Calculated results with some random noise added

approximate hybrid DFT (HSE06) predicts that the Sc-Li pair (Sc<sub>Hf</sub>–Li<sub>i</sub>) in baddeleyite-type HfO<sub>2</sub> (remark: some electrons of Sc_Hf–Li_i(-1) may be the host's own; at or just beyond a band edge in HSE06) has a transition level ε(-1/-2) measured from the VBM of 6.04 eV.